Predictions of a model fitted to DFT:

Calculations on Rh3La2Ca (space group P4/mmm) with ML-r²SCAN yield an interband contribution to ε_2 at 1 eV of 34.8.